Estimates for ideal, clean interfaces

formula	method	remark	result
Cmcm TaB(010) on I4/mmm ZrH2(112)	estimated r2SCAN+rVV10	-	ideal work of separation (W_sep) 4.33 J/m^2
MoSi2-type TaNi2(001) covered by cubic Nb3Ge(100)	estimated r2SCAN+rVV10	-	ideal work of separation (W_sep) 4.5 J/m^2
CuPd(110)/litharge-type PbO(001) interface	estimated r2SCAN+rVV10	this method failed a lab check: a work of adhesion's change between two substrates	separation work 1.14 J/m^2
monoclinic Sc2Si2O7(010) covered by β-W(111)	estimated r2SCAN+rVV10	this method failed a lab check: work of separation	ideal work of separation (W_sep) 2.22 J/m^2
tetragonal NbPd3(001) covered by hexagonal Ti(0001)	estimated r2SCAN+rVV10	-	ideal work of separation (W_sep) 5.11 J/m^2
Pnma Cr3C(011) on Pna21 ZnGeN2(010)	estimated r2SCAN+rVV10	this method failed a lab check: work of separation	ideal work of separation (W_sep) 3.65 J/m^2
F-43m AlP(110) on R-3c Ga2O3(01-12)	estimated r2SCAN+rVV10	-	ideal work of separation (W_sep) 1.24 J/m^2
MAX-phase Ti2AlN(0001) covered by C15 YNi2(111)	estimated r2SCAN+rVV10	-	ideal work of separation (W_sep) 3.57 J/m^2
orthorhombic NiGe(011) covered by orthorhombic Ni3B(010)	estimated r2SCAN+rVV10	-	ideal work of separation (W_sep) 3.71 J/m^2
foordite SnNb2O6(100) covered by tetragonal Pt3Ge(101)	estimated r2SCAN+rVV10	this method failed a lab check: work of separation	ideal work of separation (W_sep) 1.17 J/m^2
CsCl-type HoHg(100) covered by α-Pa(110)	estimated r2SCAN+rVV10	-	ideal work of separation (W_sep) 2.87 J/m^2
fcc Rh(110) covered by cubic TiC(100)	estimated r2SCAN+rVV10	-	ideal work of separation (W_sep) 3.41 J/m^2
P-3m1 SrZn2P2(0001) on P21/m HfS3(001)	estimated r2SCAN+rVV10	-	ideal work of separation (W_sep) 0.43 J/m^2
orthorhombic Ni3B(001) covered by hexagonal Zr(10-10)	estimated r2SCAN+rVV10	-	ideal work of separation (W_sep) 5.72 J/m^2
trigonal La2O2Se(0001) covered by tetragonal Pr2O2Te(101)	estimated r2SCAN+rVV10	-	ideal work of separation (W_sep) 0.8 J/m^2
wurtz-stannite Cu2HgSiSe4(110) covered by tetragonal ZrO2(101)	estimated r2SCAN+rVV10	-	ideal work of separation (W_sep) 0.4 J/m^2
Fm-3m SrO(100) on Cmcm La3TaO7(001)	estimated r2SCAN+rVV10	-	ideal work of separation (W_sep) 1.67 J/m^2
tetragonal MoO2(001) covered by pyrochlore Bi2Ir2O7(100)	estimated r2SCAN+rVV10	-	ideal work of separation (W_sep) 2.18 J/m^2
Im-3m Mo(100) on I4/mmm Ca4As2O(001)	estimated r2SCAN+rVV10	this method failed a lab check: work of separation	ideal work of separation (W_sep) 1.96 J/m^2
columbite MgNb2O6(010) covered by fcc Au(111)	estimated r2SCAN+rVV10	this method failed a lab check: work of separation	ideal work of separation (W_sep) 0.61 J/m^2
antiperovskite K3OI(100) covered by ferroelectric orthorhombic HfO2(110)	estimated r2SCAN+rVV10	-	ideal work of separation (W_sep) 1.95 J/m^2
MoSi2-type OsAl2(101) covered by cubic PbTe(100)	estimated r2SCAN+rVV10	-	ideal work of separation (W_sep) 1.59 J/m^2
P63/mmc Zr(10-10) on P4/mcc TaTe4(100)	estimated r2SCAN+rVV10	-	ideal work of separation (W_sep) 2.32 J/m^2
rhombohedral RbNdSe2(10-14) covered by TiSi2(010) (Fddd)	estimated r2SCAN+rVV10	this method failed a lab check: work of separation	ideal work of separation (W_sep) 0.8 J/m^2